These calculated values have been blurred a little, so none is exact

approximate HSE06 predicts that the complex formed by tin at the silicon position and a silicon vacancy in α-quartz SiO2 (remark: Sn_Si–v_Si(-4) may not be converged; Sn_Si–v_Si can rearrange into a lower defect; v_Si(-4) may not be converged) has a binding energy (positive if they attract) (Sn_Si(0) + v_Si(-4) → Sn_Si–v_Si(-4)) of 2.73 eV.
approximate HSE06 predicts that the complex formed by oxygen at the phosphorus position and oxygen at the phosphorus position in gallium phosphide (GaP) (remark: the host may rearrange around O_P–O_P(0)) has a binding energy (positive if they attract) (between neutral defects) of 1.6 eV.